Task: estimate the ML-r²SCAN+rVV10 shifted to the HSE06 gap result for C14H24CuP2O10S4 in P-1.
Answer: direct contribution to the absorption coefficient at 589 nm 0.0 per μm

Q: What does ML-r²SCAN+rVV10 shifted to the HSE06 gap give for BrO7P5 in P-62c?
A: The direct contribution to the absorption coefficient at 589 nm is 0.0 per μm.

Task: estimate the ML-r²SCAN shifted to the HSE06 gap result for CsF8Os in P4/nmm.
Answer: direct contribution to the absorption coefficient at 589 nm 0.0 per μm

Task: estimate the ML-r²SCAN+rVV10 shifted to the HSE06 gap result for PS2 in P2_1.
Answer: direct contribution to the absorption coefficient at 589 nm 0.1 per μm

Q: What does ML-r²SCAN+rVV10 shifted to the HSE06 gap give for H16C19Cl2O2 in Pc?
A: The direct contribution to the absorption coefficient at 589 nm is 0.0 per μm.

Q: What does ML-r²SCAN shifted to the HSE06 gap + spin-orbit coupling give for Cs6TeSeO in Immm?
A: The direct contribution to the absorption coefficient at 589 nm is 0.0 per μm.

Q: What does ML-r²SCAN+U+rVV10 shifted to the HSE06 gap give for Cs2LiTiCl6 in C2/m?
A: The direct contribution to the absorption coefficient at 589 nm is 0.0 per μm.

Task: estimate the ML-r²SCAN shifted to the HSE06 gap result for CsFrO6V2 in C2/c.
Answer: direct contribution to the absorption coefficient at 589 nm 0.0 per μm

Q: What does ML-r²SCAN shifted to the HSE06 gap give for CaMnS2 in R3m?
A: The direct contribution to the absorption coefficient at 589 nm is 0.0 per μm.

Q: What does ML-r²SCAN+rVV10 shifted to the HSE06 gap give for In9Sn2TeS8 in Pa-3?
A: The direct contribution to the absorption coefficient at 589 nm is 6.3 per μm.

Task: estimate the ML-r²SCAN shifted to the HSE06 gap result for FNd3O8Si2 in C2/c.
Answer: direct contribution to the absorption coefficient at 589 nm 0.0 per μm

Task: estimate the ML-r²SCAN+U shifted to the HSE06 gap result for delafossite-type CuNdO2.
Answer: direct contribution to the absorption coefficient at 589 nm 0.0 per μm

Task: estimate the ML-r²SCAN shifted to the HSE06 gap result for AmCs5F16Ir in C2/m.
Answer: direct contribution to the absorption coefficient at 589 nm 0.1 per μm

Task: estimate the ML-r²SCAN+rVV10 shifted to the HSE06 gap result for Cd4O3S in R3m.
Answer: direct contribution to the absorption coefficient at 589 nm 9.4 per μm

Task: estimate the ML-r²SCAN shifted to the HSE06 gap result for F2MgO4WZn in P2/c.
Answer: direct contribution to the absorption coefficient at 589 nm 0.0 per μm

Task: estimate the ML-r²SCAN+rVV10 shifted to the HSE06 gap result for NaNbO7Se2 in Cmc2_1.
Answer: direct contribution to the absorption coefficient at 589 nm 0.0 per μm